Estimates, from a fitted model

Just to confirm, the room-temperature ML-estimated heat of formation of Mn₂ScF₁₁ is -2.9 eV per atom.